A fitted model's guesses for known or invented materials

Zn3CoGa8O16 (space group Cc), at 300 K
functional: ML-r2SCAN+U
median speed (heat carriers): 3.8 km/s